Estimated by a model fitted to DFT

Pd₃Te₂ (110) [Cmcm]/In (101) [I4/mmm] junction | surrogate r2SCAN+rVV10 | W_sep 1.72 J m-2
Cu₃Au (111) bonded to Cu₂O (111) | surrogate r2SCAN+rVV10 (remark: this method failed a lab check: a work of adhesion's change between two substrates) | W_sep 1.88 J m-2
ZrS (001) [P4/nmm]/Co (110) [Fm3̄m] junction | surrogate r2SCAN+rVV10 | W_sep 2.28 J m-2
AgInO₂ (011̄2) [R3̄m]/ZrGeO₄ (112) [I4₁/a] junction | surrogate r2SCAN+rVV10 | W_sep 1.46 J m-2
Pd (111) bonded to RhSi (001) | surrogate r2SCAN+rVV10 (remark: this method has passed no lab check, and failed one on pairs that react) | W_sep 3.63 J m-2
NiSi (001) [Pnma]/Pd₃Sn (110) [Pm3̄m] junction | surrogate r2SCAN+rVV10 | W_sep 3.67 J m-2
Mo₃Ga (110) [Pm3̄n]/Dy (0001) [P6₃/mmc] junction | surrogate r2SCAN+rVV10 | W_sep 3.62 J m-2
TaNi₂ (110) [I4/mmm]/Fe (100) [Im3̄m] junction | surrogate r2SCAN+rVV10 | W_sep 4.36 J m-2